Tl(10-10)–1L-WS₂ interface; ML-r2SCAN+rVV10; work of separation without relaxation: 0.4 J/m²
HfCrN in P4/nmm, neutral Hf vacancy, Hf-rich; ML-r2SCAN meta-GGA; defect formation enthalpy ΔHf: 4.3 eV
Hf3Pd3P2 in R32; ML-r2SCAN meta-GGA; bare plasma frequency ωpl: 2.3 eV
In₂SiO₅ in Fdd2, In diffusing interstitially, ion charge: 3, path: the easiest; ML-r2SCAN on a learned potential's paths; migration energy barrier: 0.8 eV
amorphous La₂₀.₂Si₁₆.₅O₆₃.₃; ML-r2SCAN meta-GGA (remark: a learned potential made the glass); ΔEf: -3.4 eV atom⁻¹
Ti₂WC₃(0001) surface in P-3m1; ML-r2SCAN meta-GGA; E_surf: 3.6 J/m²
In₀.₅Ga₀.₅As/Al₀.₅₆₂₅Ga₀.₄₃₇₅As₀.₄₃₇₅P₀.₅₆₂₅ heterostructure, pseudomorphic on In₀.₂₅Al₀.₇₅As(001); ML-HSE06 + SOC (remark: this method failed a lab check); conduction band step from In₀.₅Ga₀.₅As to Al₀.₅₆₂₅Ga₀.₄₃₇₅As₀.₄₃₇₅P₀.₅₆₂₅: 0.4 eV
R3m KNO3(11-20) on P-43m Cu3TaS4(110); ML-r2SCAN+rVV10 with HSE06 band edges; valence band step from Cu₃TaS₄ to KNO₃: -3.0 eV